Machine-learning estimates for real and hypothetical materials.

[ML-r2SCAN with HSE06 band edges] rubidium gold germanide (Rb3AuGe4) in #59, aluminum-for-germanium substitution (Al_Ge), under the most favorable growth conditions for the defect (remark: further charges may be stable): formation energy ΔEf with the Fermi level at the center of the bandgap = 0.81 eV
[ML-r2SCAN+rVV10] CaNbBMoPd2 in #12: E_f = -0.35 eV atom⁻¹
[ML-r2SCAN+rVV10] hexagonal MoS2(0001)/NiBr2(0001) (remark: this method failed a lab check): separation work = 0.25 J/m^2
[ML-DFT (r2SCAN)] Nb-Ru-Bi compound NbRuBi in #216: electron effective mass m* = 0.30 m0
[ML-DFT (r2SCAN)] Fe6Ge2B in Pnma, (100) surface: E_surf = 1.70 J/m^2
[ML-DFT (r2SCAN)] Rb2VW3O12 in C2/c: E_f = -2.41 eV atom⁻¹
[ML-DFT (r2SCAN)] PbCl2F6 in P321, (10-10) surface: ionisation energy = 8.34 eV
[ML-r2SCAN and HSE06] Ba2CuUO6 in I4/mmm: optical dielectric constant = 4.41
[ML-r2SCAN+rVV10] amorphous SnTaZnOx (Sn:Ta:Zn = 40:35:25) (remark: a learned potential made the glass): gravimetric density = 7.03 g cm⁻³
[ML-r2SCAN+rVV10 with HSE06 band edges] Pb(111) on SrF2(110) (fluorite structure): n-SBH = 3.95 eV
[ML-r2SCAN+rVV10] Rb2NaSbF6(110) slab in #225: ionisation energy = 5.96 eV
[ML-DFT (r2SCAN)] Ce3Y3Sb5Te in #12: B0 = 57 GPa